Machine-learning estimates, not calculations

Calculations on B at an Al site paired with an extra, interstitial Cu atom in alpha-Al2O3 (R-3c) with estimated HSE06 (remark: shallow levels aren't counted) yield a transition level above valence band (+1/0) of 6.15 eV.

With ML-HSE06, we obtain for a complex of a Nb atom occupying an In site and substitutional Zr on the In sublattice in bixbyite In2O3 a binding energy associated with Nb_In(+2) + Zr_In(+1) → Nb_In–Zr_In(+3) of -0.56 eV.

With ML-predicted HSE06, we obtain for the Fe_Hf-O_i complex in monoclinic HfO2 (P21/c) a neutral binding energy of 0.71 eV.

Calculations on As at an O site paired with Si on the O site in bixbyite Y2O3 with estimated HSE06 (remark: shallow levels aren't counted) yield a thermodynamic charge transition level (+1/-1) from the valence band of 3.5 eV.